# Machine-learning estimates for known or invented materials

We ran ML-r²SCAN on Tl4TeO5 [I4/m] and found that its electron effective mass is 0.43 m_e. When Mg2TeS4 [Fdd2] is calculated with ML-r²SCAN, the electron effective mass is 0.43 m_e. When C3H5N4LiO6 [P21/c] is calculated with ML-r2SCAN+rVV10, the electron effective mass is 10.0 m_e. When H19Pb20C3N5O6 [P-1] is calculated with ML-r2SCAN+rVV10, the electron effective mass is 0.56 m_e.